Machine-learning estimates for real and hypothetical materials (not calculations):

Calculations on Sr₄SiAs₄ (#139) (carriers: both) with ML-HSE06 with spin-orbit coupling where it matters, averaged at 300 K, over all directions yield a ⟨mh*⟩ (HSE06) of 0.72 mₑ. Calculations on Ni₃Pa₂O₈ (#12) with ML-r2SCAN+U yield a hole effective mass mp* of 3.6 mₑ. With ML-r2SCAN+rVV10, we obtain for CsKSnSe2S (C2/m) a hole effective mass mp* of 1.96 mₑ. Calculations on Pb₂CuBS₄ (#82) with ML-r²SCAN yield a hole effective mass mp* of 1.10 mₑ.